Rough figures, taken from calculations and perturbed at random

At the approximate HSE06 level, the Ca_Al-Zn_Al pair in α-Al2O3 (remark: the host may rearrange around Ca_Al–Zn_Al(+2)) shows a binding energy evaluated at the valence band's top of 0.45 eV.